Pd (111)/V-terminated VB2 (0001) stack; ML-r²SCAN+rVV10 (remark: this method failed a lab check); interfacial work of separation: 5.4 J m-2
Cu3Au (111)/Ti-terminated Ti2SnC (0001) stack; ML-r²SCAN+rVV10 (remark: this method failed a lab check); interfacial work of separation: 4.1 J m-2
Rh(001) on Ta-ended Ta2B(001) (CuAl2 structure); ML-r²SCAN+rVV10 (remark: this method failed a lab check); interfacial work of separation: 6.3 J m-2
Na(110) on PdCoO2(01−12) (delafossite structure); ML-r²SCAN+rVV10 (remark: this method failed a lab check); interfacial work of separation: 1.8 J m-2
Cu (001)/Sr-terminated SrZrO3 (010) stack; ML-r²SCAN+rVV10 (remark: this method failed a lab check); interfacial work of separation: 1.0 J m-2
CoAl (110)/TeO2 (100) stack; ML-r²SCAN+rVV10 (remark: this method failed a lab check); interfacial work of separation: 1.5 J m-2
TiAl (101)/B-terminated ScB2 (11−21) stack; ML-r²SCAN+rVV10 (remark: this method failed a lab check); interfacial work of separation: 4.3 J m-2
Ir (001)/B-terminated ZrB2 (0001) stack; ML-r²SCAN+rVV10 (remark: this method failed a lab check); interfacial work of separation: 5.8 J m-2
Sr(111) on Al2SiO5(101) (andalusite structure); ML-r²SCAN+rVV10 (remark: this method failed a lab check); interfacial work of separation: 1.1 J m-2
CuZn (110)/Ta-terminated Ta2AlC (0001) stack; ML-r²SCAN+rVV10 (remark: this method failed a lab check); interfacial work of separation: 4.2 J m-2
Mg (0001)/AlF3 (10−10) stack; ML-r²SCAN+rVV10 (remark: this method failed a lab check); interfacial work of separation: 0.4 J m-2
Al3Sc (111)/CaO (110) stack; ML-r²SCAN+rVV10 (remark: this method failed a lab check); interfacial work of separation: 1.6 J m-2
Ga (010)/BaWO4 (101) stack; ML-r²SCAN+rVV10 (remark: this method failed a lab check); interfacial work of separation: 0.4 J m-2
Ga (010)/Na2O (111) stack; ML-r²SCAN+rVV10 (remark: this method failed a lab check); interfacial work of separation: 0.5 J m-2
NiAl (110)/ScB2 (10−11) stack; ML-r²SCAN+rVV10 (remark: this method failed a lab check); interfacial work of separation: 2.9 J m-2
CoAl (110)/La2SiO5 (100) stack; ML-r²SCAN+rVV10 (remark: this method failed a lab check); interfacial work of separation: 1.1 J m-2
Ni (111)/Mo2N (100) stack; ML-r²SCAN+rVV10 (remark: this method failed a lab check); interfacial work of separation: 3.9 J m-2
Mo(110) on Sb2O3(100) (valentinite structure); ML-r²SCAN+rVV10 (remark: this method failed a lab check); interfacial work of separation: 1.0 J m-2
Ir (111)/Ta-terminated Ta2B (001) stack; ML-r²SCAN+rVV10 (remark: this method failed a lab check); interfacial work of separation: 6.3 J m-2
Sb (0001)/SrMoO4 (001) stack; ML-r²SCAN+rVV10 (remark: this method failed a lab check); interfacial work of separation: 0.3 J m-2
Y (0001)/Sr-terminated SrZrO3 (101) stack; ML-r²SCAN+rVV10 (remark: this method failed a lab check); interfacial work of separation: 1.4 J m-2
Cd (0001)/Y2Si2O7 (110) stack; ML-r²SCAN+rVV10 (remark: this method failed a lab check); interfacial work of separation: 0.6 J m-2
Rh(111) on CaSnO3(001) (orthorhombic perovskite structure); ML-r²SCAN+rVV10 (remark: this method failed a lab check); interfacial work of separation: 1.9 J m-2
Ca (111)/Pt2Si (100) stack; ML-r²SCAN+rVV10 (remark: this method failed a lab check); interfacial work of separation: 3.0 J m-2